Surrogate-model predictions

At the estimated HSE level, a complex of a Na-on-Si substitution and an Y-on-Zr substitution in zircon (ZrSiO4) (remark: shallow levels aren't counted) shows a transition level above valence band (-2/-3) of 2.76 eV. At the surrogate HSE level, a complex of a Si-on-Ga substitution and a Mn interstitial defect in cubic gallium(III) arsenide (remark: shallow levels aren't counted) shows a transition level above valence band (+1/0) of 1.27 eV. According to ML-estimated HSE, vanadium interstitial migration in wurtzite beryllia (2+ charge state) has a migration barrier of 1.94 eV. According to ML-estimated r²SCAN, Mn interstitial migration in ordered zinc blende In0.5Ga0.5As (1+ charge state) has a migration barrier of 0.39 eV.